- LiSiBO4 (I-4): ML-DFT-HSE06 electronic dielectric constant 2.55
- Lu3Mo on amorphous Al2O3: ML-DFT-r2SCAN (remark: a learned potential made the glass) unrelaxed interfacial separation energy per unit area 3.72 J/m2
- glassy Hf–Ti–N–H (71 at.% Hf, 11 at.% Ti, 12 at.% N and 6 at.% H, 2.540 g/cm3): ML-r2SCAN+rVV10 (remark: a learned potential made the glass) Young's modulus of elasticity 126 GPa
- rubidium selenide (Rb2Se) (Fm-3m), (111) facet: ML-r2SCAN+rVV10 E_surf 0.20 J/m2
- Ta2CuF12 (2L): ML-r2SCAN+rVV10 (remark: this method failed a lab check) ideal work of separation 0.287 J/m2
- glassy AlHfLaOx (Al:Hf:La = 66:30:4): ML-r2SCAN+rVV10 (remark: a learned potential made the glass) gravimetric density 5.62 g cm⁻³
- Ba2Zr3O8 (C2/m), (40-3) surface: ML-DFT-r2SCAN VBM depth below vacuum 5.70 eV
- ordered Ca0.75Sr0.25Pt2F10 (Cm): ML-PBE0 (remark: without LO-TO splitting) top zone-centre optical mode 688 cm⁻¹